Rough figures, taken from calculations and perturbed at random.

System: Li on Zn's site next to a vacancy of O in wurtzite ZnO (P63mc); functional: approximate r²SCAN; lowest energy found at a separation of 4.57 Å relative to the nearest-neighbor pair (charge state +1): 0.69 eV.
Approximate HSE06 + SOC | Si0.65625Ge0.34375/Si0.1875Ge0.8125, coherently strained to (110)-oriented Si0.46875Ge0.53125 | band offset CBM(Si0.1875Ge0.8125) − CBM(Si0.65625Ge0.34375) | 0.4 eV
We consider Mg on Hf's site next to a vacancy of O in monoclinic HfO2 (P21/c), for which the approximate r²SCAN (−1/−2) thermodynamic transition level above the valence band edge is about 4.27 eV.
For the Rh Σ27(115) GB with H and F interstitials at sites 1 and 2 respectively and another F substituting for Rh at the expanded site, the approximate r²SCAN segregation energy per defect is about -1.5 eV.
If you need the band offset VBM(CdPSe3) − VBM(SnS2) for the SnS2/CdPSe3 vdW heterojunction (remark: this method failed a lab check: barrier for holes), approximate r²SCAN+rVV10 with HSE06 band edges gives about 1.1 eV.
The approximate HSE prediction for the E_mig along [0 0 1] of Ar diffusing interstitially in rutile GeO2 (net charge 0) is 0.29 eV.
Q: What is the approximate r²SCAN metastable (−3/−4) thermodynamic transition level above the valence band edge for the V_Be–V_O pair in wurtzite BeO (remark: v_Be–v_O(-4) is lower with its parts further apart; v_Be–v_O(-4) may not be converged)? A: about 8.7 eV.
Approximate r²SCAN+rVV10 with HSE06 band edges band offset VBM(PtTeS) − VBM(ZrSe2) for the ZrSe2/PtTeS vdW heterojunction (remark: this method failed a lab check: barrier for holes): about -0.45 eV.
The unrelaxed work of separation W_sep that approximate r²SCAN+rVV10 assigns to 1L GeSe in contact with VTe2 is 0.41 J/m^2.
Note that the approximate r²SCAN upper-bound migration barrier for 3D percolation for He diffusing interstitially in monoclinic HfO2 (net charge 0) is 3.44 eV.
With exchange and correlation described by approximate HSE, the E_mig for 3D diffusion for Fe diffusing interstitially in MgO (doubly positive, unpaired electrons: 4) is 0.5 eV.
Approximate HSE predicts the E_mig for 3D diffusion for La diffusing interstitially in diamond-cubic C (triply positive) (remark: In r2SCAN, with 2 unpaired electrons, a form that isn't compact lies up to 1.6 eV below the one that the barrier counts from) to be about 2.68 eV.
Here the activation energy for diffusion for V_Ru-mediated Mn_Ru diffusion in Ru is given by approximate r²SCAN as about 4.68 eV.
In approximate HSE, the binding energy E_b (Fermi level at the host's own trapped hole's level, energy released on pairing) associated with the C_O–F_i pair in bixbyite In2O3 (Ia-3) (remark: C_O–F_i(+3) can rearrange into a lower defect; C_O–F_i(+3) may not be converged; C_O(+6) may not be converged; F_i(+1) can rearrange into a lower defect; F_i can rearrange into a lower defect) is -2.24 eV.
We report the approximate r²SCAN E_form(vacancy) for V_Ti-mediated W_Ti diffusion in hcp Ti as about 2.60 eV.
Applied to the MgBr2/PtTe2 vdW heterojunction (remark: this method failed a lab check: barrier for holes), approximate r²SCAN+rVV10 with HSE06 band edges gives the band offset VBM(PtTe2) − VBM(MgBr2) as about 3.5 eV.
Estimated (+3/+1) thermodynamic transition level above the valence band edge for the V_S–H_i pair in zinc blende ZnS (approximate HSE): about 0.6 eV.
